Estimates for ideal, clean interfaces

P63/mmc V2AlC(0001) on I41/amd LuPO4(110)
functional: ML-predicted r2SCAN+rVV10
remark: this method failed a lab check: work of separation
work of separation: 1.66 J m-2

hexagonal BeO (10-10) deposited on β-BeO₂H₂ (011)
functional: ML-predicted r2SCAN+rVV10
work of separation: 1.02 J m-2

film of Cu₃Au (111) on YF₃ (001) (β-YF3 type)
functional: ML-predicted r2SCAN+rVV10
remark: this method failed a lab check: a work of adhesion's change between two substrates
work of separation: 0.65 J m-2

MgCu2-type HfMo₂ (110) deposited on monoclinic BiVO₄ (010)
functional: ML-predicted r2SCAN+rVV10
remark: this method failed a lab check: work of separation
work of separation: 3 J m-2

hexagonal Cr₂AlC (10-10) deposited on tetragonal Ni₃P (110)
functional: ML-predicted r2SCAN+rVV10
work of separation: 2.16 J m-2

tetragonal CuMnAs (001) deposited on cubic ScPt₃ (100)
functional: ML-predicted r2SCAN+rVV10
work of separation: 3.82 J m-2

Pm-3n Mo3Ga(110) on Fm-3m CaSe(100)
functional: ML-predicted r2SCAN+rVV10
remark: this method failed a lab check: work of separation
work of separation: 1.73 J m-2

CoAl(110) on Nb2O5(111) (B-type pentoxide structure)
functional: ML-predicted r2SCAN+rVV10
remark: this method failed a lab check: a work of adhesion's change between two substrates
work of separation: 1.35 J m-2